Surrogate-model predictions

## P21/c ZrO2(110) on C2/m BiSe2(10-1)
ML-predicted r2SCAN+rVV10 results
work of separation: 0.68 J/m²

## KPrTe2 (10-14) deposited on SrCl2 (110)
ML-predicted r2SCAN+rVV10 results
work of separation: 0.49 J/m²

## Hf3Al3C5 (0001) deposited on TiO (20-1)
ML-predicted r2SCAN+rVV10 results
work of separation: 2.29 J/m²

## LaCuO2 (11-20) deposited on RbLuO2 (10-14)
ML-predicted r2SCAN+rVV10 results
work of separation: 0.65 J/m²

## Ni3Se2 (01-12) deposited on NbRu (110)
ML-predicted r2SCAN+rVV10 results
work of separation: 2.82 J/m²

## Cu (111) deposited on KF (100)
ML-predicted r2SCAN+rVV10 results
remark: this method failed a lab check: work of separation
work of separation: 0.31 J/m²

## Pm-3m PrHg(110) on I4/mmm NbPd3(112)
ML-predicted r2SCAN+rVV10 results
work of separation: 2.83 J/m²

## TaMoN (001) deposited on cubic CdSe (100)
ML-predicted r2SCAN+rVV10 results
remark: this method failed a lab check: work of separation
work of separation: 1.01 J/m²

## NaBr (110) deposited on AgI (110)
ML-predicted r2SCAN+rVV10 results
work of separation: 0.23 J/m²

## Ag(001) on CaWO4(001) (scheelite structure)
ML-predicted r2SCAN+rVV10 results
remark: this method failed a lab check: a work of adhesion's change between two substrates
work of separation: 0.5 J/m²

## Ag (111) deposited on IrGe (011)
ML-predicted r2SCAN+rVV10 results
work of separation: 2.02 J/m²

## RbPrSe2 (10-14) deposited on RbHoS2 (10-11)
ML-predicted r2SCAN+rVV10 results
work of separation: 0.52 J/m²